Properties predicted by machine learning for real and hypothetical materials.

Formula	Functional	Hole barrier from MoS2 into Ba4Sb2O [eV]
tetragonal Ba4Sb2O (001) with a hexagonal MoS2 (0001) overlayer	ML-r2SCAN+rVV10 with HSE06 band edges	-1.11